Estimates for ideal, clean interfaces

At the ML-predicted r²SCAN+rVV10 level, P6₃/mmc WSe₂(0001) covered by Pm3̄m HoTl(100) (remark: this method failed a lab check: work of separation) shows a work of separation of 1.3 J/m².
According to ML-predicted r²SCAN+rVV10, Pm3̄m NdHg(110) covered by I4/mcm Mo₅Si₃(110) has a work of separation of 2.6 J/m².
According to ML-predicted r²SCAN+rVV10, Pnma Ru₂Si(001) covered by Pm3̄m MgAu(111) has a work of separation of 2.8 J/m².
At the ML-predicted r²SCAN+rVV10 level, Fm3̄m CoSi₂(111) covered by I4/mmm VNi₃(112) shows a work of separation of 4.2 J/m².
According to ML-predicted r²SCAN+rVV10, P2₁3 CoSi(100) covered by Fd3̄m YIr₂(110) has a work of separation of 4.3 J/m².
According to ML-predicted r²SCAN+rVV10, P6₃/mmc La(0001) covered by Pm3̄m HoMg(100) has a work of separation of 1.8 J/m².
According to ML-predicted r²SCAN+rVV10, Pm3̄m SmRh(110) covered by Pnnm Pd₂B(101) has a work of separation of 2.9 J/m².
According to ML-predicted r²SCAN+rVV10, a Ca(111)/orthorhombic perovskite-type SrSnO₃(001) stack (remark: this method failed a lab check: a work of adhesion's change between two substrates) has a work of separation of 3.3 J/m².
At the ML-predicted r²SCAN+rVV10 level, P6₃/mmc LaSeF(0001) covered by P4₂/nmc HfO₂(101) shows a work of separation of 1.2 J/m².
At the ML-predicted r²SCAN+rVV10 level, Pm3̄m LaPb₃(110) covered by Pm3̄m ScAl₃(110) shows a work of separation of 1.6 J/m².
According to ML-predicted r²SCAN+rVV10, R-3m SmSI(0001) on P-3m1 Sm2O2Se(01-11) has a work of separation of 0.2 J/m².
According to ML-predicted r²SCAN+rVV10, Fm3̄m Pd(100) covered by R3̄ Pd₂₀Te₇(011̄2) has a work of separation of 2.8 J/m².